ML estimates (not calculations).

1. Rb2KScF6 (I4/m), at 300 K: ML-r2SCAN isotope-pure lattice thermal conductivity (LTC) 0.75 W/(m K)